Machine-learning estimates, not calculations

| Formula | Symmetry | System | Theory | Remark | Result |
|---|---|---|---|---|---|
| HfO₂ | Pca2₁ | defect pair of a vanadium interstitial and Ti at the Hf position | estimated HSE06 | shallow levels aren't counted | donor level (+1/0) above Ev 3.6 eV |
| monoclinic ZrO₂ | P2₁/c | defect pair of W at the Zr position and Mo at the Zr position (WZr–MoZr) | ML-estimated HSE06 | shallow levels aren't counted | double donor level (+2/+1) above Ev 3.13 eV |
| θ-Al₂O₃ | - | defect pair of Ni at the Al position and Ag at the Al position (NiAl–AgAl) | estimated HSE06 | shallow levels aren't counted | donor level (+1/0) above Ev 0.67 eV |
| c-Si | - | defect pair of a Fe interstitial and a Cr interstitial (Feᵢ–Crᵢ) | surrogate HSE06 | shallow levels aren't counted | donor level (+1/0) above Ev 1.03 eV |
| HfZrO4 | Pc | Be on Hf's site next to F on O's site, an ordered alloy | ML-HSE06 | shallow levels aren't counted | transition level (−1/−3) above Ev 5.53 eV |
| c-In₂O₃ | - | defect pair of a Ni interstitial and As at the In position (Niᵢ–As_In) | surrogate HSE06 | shallow levels aren't counted | double donor level (+2/+1) above Ev 2.15 eV |
| 2H-MoS₂ | P6₃/mmc | defect pair of Zn at the Mo position and W at the Mo position (ZnMo–WMo) | estimated HSE06 | shallow levels aren't counted | double acceptor level (−1/−2) above Ev 0.66 eV |
| rhombohedral LaAlO3 | R-3c | C on O's site next to a vacancy of O | estimated HSE06 | shallow levels aren't counted | acceptor level (0/−1) above Ev 4.15 eV |